compound  functional  remark  density [g/cm³]
amorphous Y65Si35 oxynitride with 63% N  ML-r2SCAN+rVV10  a learned potential made the glass  4.6
amorphous InSiGeOx (In:Si:Ge = 71:19:10)  ML-r2SCAN+rVV10  a learned potential made the glass  5.8
amorphous hafnium silicon zirconium oxide (Hf0.83Si0.09Zr0.08O2)  ML-r2SCAN+rVV10  a learned potential made the glass  8.6
amorphous Si62B21Zn10Zr7 oxide  ML-r2SCAN+rVV10  a learned potential made the glass  2.5